Estimated by a model fitted to DFT

P4/mcc TaTe4(100) on Fm-3m Co2MnAl(111) / surrogate r2SCAN+rVV10 / interfacial work of separation 2.22 J/m²